Estimated by a model fitted to DFT

## cubic NbO(110) grown on orthorhombic Ag2SeO4(011)
ML-predicted r2SCAN+rVV10 results
remark: this method failed a lab check: work of separation
work of separation per unit area: 1.97 J/m²

## Pm-3m NdCd(100) on F-43m InP(100)
ML-predicted r2SCAN+rVV10 results
remark: this method failed a lab check: work of separation
work of separation per unit area: 2.73 J/m²

## Fm-3m Ni(111) on P42/mnm SnO2(100)
ML-predicted r2SCAN+rVV10 results
remark: this method failed a lab check: work of separation
work of separation per unit area: 1.84 J/m²

## P63/mmc MnBi(10-10) on Im-3m Li(110)
ML-predicted r2SCAN+rVV10 results
work of separation per unit area: 1.52 J/m²

## orthorhombic Cu2GeTe3(010) grown on hexagonal Ti2InN(0001)
ML-predicted r2SCAN+rVV10 results
work of separation per unit area: 2.59 J/m²

## PbFCl-type CaHBr(001) grown on kesterite Cu2ZnGeTe4(001)
ML-predicted r2SCAN+rVV10 results
work of separation per unit area: 0.22 J/m²

## B2 TbMg(110) grown on rhombohedral RbSmO2(10-14)
ML-predicted r2SCAN+rVV10 results
remark: this method failed a lab check: work of separation
work of separation per unit area: 0.74 J/m²

## hexagonal AuSn(0001) grown on B2 TiTc(111)
ML-predicted r2SCAN+rVV10 results
work of separation per unit area: 4.37 J/m²

## hexagonal LaZn5(11-21) grown on trigonal CdAs2O6(10-10)
ML-predicted r2SCAN+rVV10 results
remark: this method failed a lab check: work of separation
work of separation per unit area: 3.24 J/m²

## I4/mmm Ba2HfS4(001) on F-43m BeS(100)
ML-predicted r2SCAN+rVV10 results
work of separation per unit area: 1.36 J/m²

## trigonal TiTe2(0001) grown on hexagonal BaAg5(10-10)
ML-predicted r2SCAN+rVV10 results
work of separation per unit area: 1.16 J/m²

## orthorhombic VB(111) grown on cubic RuAl(100)
ML-predicted r2SCAN+rVV10 results
work of separation per unit area: 5.9 J/m²

## FeB-type ZrGe(001) grown on TiSi2(111) [Fddd]
ML-predicted r2SCAN+rVV10 results
work of separation per unit area: 2.16 J/m²

## NaCl-type NdS(100) grown on tetragonal Sr2Nb5O9(001)
ML-predicted r2SCAN+rVV10 results
work of separation per unit area: 2 J/m²

## rhombohedral NaNO3(10-14) grown on rhombohedral RbLuO2(10-14)
ML-predicted r2SCAN+rVV10 results
work of separation per unit area: 0.64 J/m²

## fcc Co(100) grown on hexagonal Li3P(10-10)
ML-predicted r2SCAN+rVV10 results
remark: this method failed a lab check: work of separation
work of separation per unit area: 1.82 J/m²

## P4/mmm MnPd(001) on Fd-3m Si(100)
ML-predicted r2SCAN+rVV10 results
remark: this method failed a lab check: work of separation
work of separation per unit area: 4.09 J/m²

## fcc Au(100) grown on half-Heusler LiAlSi(110)
ML-predicted r2SCAN+rVV10 results
remark: this method failed a lab check: work of separation
work of separation per unit area: 2.28 J/m²

## F-43m GaAs(100) on P-3m1 Pr2O2Se(01-11)
ML-predicted r2SCAN+rVV10 results
work of separation per unit area: 0.74 J/m²

## Pm-3m YAg(111) on Pbcn FeAl3Si2(001)
ML-predicted r2SCAN+rVV10 results
work of separation per unit area: 2.96 J/m²

## monoclinic MgWO4(010) grown on rhombohedral MgCN2(01-12)
ML-predicted r2SCAN+rVV10 results
work of separation per unit area: 0.98 J/m²

## hexagonal TaSi2(0001) grown on cubic NaCl(100)
ML-predicted r2SCAN+rVV10 results
remark: this method failed a lab check: work of separation
work of separation per unit area: 0.68 J/m²

## cubic LuPd(100) grown on L12 ThRh3(100)
ML-predicted r2SCAN+rVV10 results
work of separation per unit area: 4.91 J/m²

## α-Ga(111) grown on bcc Li(111)
ML-predicted r2SCAN+rVV10 results
work of separation per unit area: 1.91 J/m²

## pyrite-type PdSb2(111) grown on antifluorite Na2Te(111)
ML-predicted r2SCAN+rVV10 results
remark: this method failed a lab check: work of separation
work of separation per unit area: 0.87 J/m²

## fluorite-type DyH2(111) grown on tetragonal TiH2(101)
ML-predicted r2SCAN+rVV10 results
work of separation per unit area: 1.66 J/m²

## tetragonal SnO2(100) grown on cubic CaSe(100)
ML-predicted r2SCAN+rVV10 results
work of separation per unit area: 0.55 J/m²

## fluorite-type NiSi2(111) grown on cubic Co2MnSi(111)
ML-predicted r2SCAN+rVV10 results
work of separation per unit area: 4.99 J/m²

## hexagonal Hf2S(10-12) grown on tetragonal Ni2B(110)
ML-predicted r2SCAN+rVV10 results
work of separation per unit area: 4.35 J/m²

## spinel MgSc2S4(110) grown on monoclinic Cu2GeSe3(010)
ML-predicted r2SCAN+rVV10 results
work of separation per unit area: 0.74 J/m²

## P63mc ZnO(0001)B on Pnnm RuAs2(001)
ML-predicted r2SCAN+rVV10 results
work of separation per unit area: 2.27 J/m²

## hexagonal MgB2(10-11) grown on cubic InSb(110)
ML-predicted r2SCAN+rVV10 results
remark: this method failed a lab check: work of separation
work of separation per unit area: 0.97 J/m²